Approximate values: calculated results with some random noise added.

For the InxGa1−xN (x = 0.1875)/InxAl1−xN (x = 0.3125) interface, pseudomorphic on ZnO(0001) (remark: this method failed a lab check: barrier for holes), the hole barrier from the first layer into the second expected from approximate HSE06 + SOC is about 0.24 eV.
The predicted transition level below conduction band (+1/0) for the Mg-Si pair (Mg(Al)–Si(Al)) in AlN, using approximate hybrid DFT (HSE06), is 5.63 eV.
If approximate r2SCAN+rVV10 is used for tetragonal KN3(100) on a monoclinic V2O5(001) substrate, the resulting work of separation is about 0.2 J/m².
The migration barrier (in all three dimensions) for migration of the P interstitial in bixbyite Y2O3 (singly negative), according to approximate hybrid DFT (HSE06), is 1.11 eV.
Using approximate r2SCAN+rVV10, we find that the unrelaxed work of separation for the Pt(111)/ML BiOBr contact is 0.4 J/m².
Q: What is the approximate DFT (r2SCAN) energy relative to the main interface site (in place of Si, in the interior of Si) for boron occupying Ge or Si lattice sites at the interface of Si0.5Ge0.5 on (111)-oriented silicon (areal density 1.95 × 10¹⁴ cm⁻²) (remark: the alloy is an ordered stand-in)? A: about 0.22 eV.
The approximate DFT (r2SCAN) functional places the free energy of segregation to grain boundaries for calcium in silver at 400 K at about -0.5 eV.
When MgZr on amorphous ZrO2 (remark: a learned potential made the glass) is treated with approximate DFT (r2SCAN), the unrelaxed work of separation is about 3.0 J/m².
